Estimates from a network trained on simulations for possibly hypothetical materials (not calculations):

ML-r2SCAN predicts that LaHf3GaAg8Pd3 in Cmcm, #63 has an absorption cross section per particle volume (C_abs/V) for a small sphere immersed in water, 700 to 1350 nm of 5.28 μm²/μm³. ML-r2SCAN gives Sc6Ge2PS3 in C2/m an absorption cross section per particle volume (C_abs/V) for a small sphere immersed in water, 700 to 1350 nm of 6.62 μm²/μm³. ML-r2SCAN+rVV10 gives BaAg2InSe4 in I-42m, #121 an absorption cross section per particle volume (C_abs/V) for a small sphere immersed in water, 700 to 1350 nm of 4.74 μm²/μm³. ML-r2SCAN predicts that NiAgS2 in P-1, #2 has an absorption cross section per particle volume (C_abs/V) for a small sphere immersed in water, 700 to 1350 nm of 6.56 μm²/μm³.